# Estimates from a network trained on simulations for known or invented materials

P-3m1 Zr5Te6(10-11) on R-3m B6O(10-11)
functional: ML-r²SCAN+rVV10
remark: this method failed a lab check
work of separation: 2.07 J m⁻²

film of Cu (111) (Fm-3m) on Nb3Si2 (110) (P4/mbm)
functional: ML-r²SCAN+rVV10
remark: this method failed a lab check
work of separation: 3.73 J m⁻²

film of ScSi (010) (Cmcm) on TaAs (001) (I41md)
functional: ML-r²SCAN+rVV10
remark: this method failed a lab check
work of separation: 3.31 J m⁻²

film of GeO2 (100) (P42/mnm) on ZrO2 (100) (P42/nmc)
functional: ML-r²SCAN+rVV10
remark: this method failed a lab check
work of separation: 0.80 J m⁻²

film of AuZn (100) (Pm-3m) on Cu (111) (Fm-3m), coincidence cell 3
functional: ML-r²SCAN+rVV10
remark: this method failed a lab check
work of separation: 2.83 J m⁻²

film of PdSi (011) (Pnma) on Ca4As2O (001) (I4/mmm)
functional: ML-r²SCAN+rVV10
remark: this method failed a lab check
work of separation: 1.21 J m⁻²

film of TlErS2 (0001) (R-3m) on RbTmO2 (0001) (R-3m)
functional: ML-r²SCAN+rVV10
remark: this method failed a lab check
work of separation: 0.81 J m⁻²

F-43m YNiBi(110) on Pca21 ZrO2(110)
functional: ML-r²SCAN+rVV10
remark: this method failed a lab check
work of separation: 1.54 J m⁻²

P-4m2 CdZnTe2(100) [zincblende (110)] on Fm-3m LuN(100)
functional: ML-r²SCAN+rVV10
remark: this method failed a lab check
work of separation: 0.48 J m⁻²

film of Rb2S3 (010) (Cmc21) on NiSi2 (110) (Fm-3m)
functional: ML-r²SCAN+rVV10
remark: this method failed a lab check
work of separation: 0.65 J m⁻²

film of LiAlGe (110) (F-43m) on GaAs (100) (F-43m), coincidence cell 2
functional: ML-r²SCAN+rVV10
remark: this method failed a lab check
work of separation: 1.36 J m⁻²

P4/mmm TiAlN2(001) [rock salt (100)] on Ia-3 Lu2O3(110)
functional: ML-r²SCAN+rVV10
remark: this method failed a lab check
work of separation: 1.69 J m⁻²

film of IrP3 (100) (Im-3) on Co (100) (Fm-3m)
functional: ML-r²SCAN+rVV10
remark: this method failed a lab check
work of separation: 3.09 J m⁻²

film of YSi2 (11-20) (P6/mmm) on GeS (100) (Pnma), coincidence cell 2
functional: ML-r²SCAN+rVV10
remark: this method failed a lab check
work of separation: 0.60 J m⁻²

R3m CsGeI3(11-20) on Fm-3m AgBr(100)
functional: ML-r²SCAN+rVV10
remark: this method failed a lab check
work of separation: 0.28 J m⁻²

film of LiZnP (110) (F-43m) on ZnGeAs2 (110) (I-42d)
functional: ML-r²SCAN+rVV10
remark: this method failed a lab check
work of separation: 1.53 J m⁻²

film of YB6 (110) (Pm-3m) on ZrOS (110) (P213)
functional: ML-r²SCAN+rVV10
remark: this method failed a lab check
work of separation: 1.64 J m⁻²

film of PdS2 (001) (Pbca) on TiF4 (110) (Fdd2)
functional: ML-r²SCAN+rVV10
remark: this method failed a lab check
work of separation: 0.21 J m⁻²

film of KBr (100) (Fm-3m) on Si (100) (Fd-3m)
functional: ML-r²SCAN+rVV10
remark: this method failed a lab check
work of separation: 0.32 J m⁻²

P-4m2 CdZnTe2(100) [zincblende (110)] on Pnma LaLuO3(100)
functional: ML-r²SCAN+rVV10
remark: this method failed a lab check
work of separation: 0.82 J m⁻²

film of Ta2Ni (110) (I4/mcm) on CuAlTe2 (001) (I-42d)
functional: ML-r²SCAN+rVV10
remark: this method failed a lab check
work of separation: 2.85 J m⁻²

P63/mmc Ti2InN(0001) on Cmcm Zr3AlN(001)
functional: ML-r²SCAN+rVV10
remark: this method failed a lab check
work of separation: 3.70 J m⁻²

P63mc BeO(10-10) on F-43m BN(100)
functional: ML-r²SCAN+rVV10
remark: this method failed a lab check
work of separation: 1.87 J m⁻²

film of Ta2C (0001) (P-3m1) on AlN (0001)B (P63mc), coincidence cell 2
functional: ML-r²SCAN+rVV10
remark: this method failed a lab check
work of separation: 4.49 J m⁻²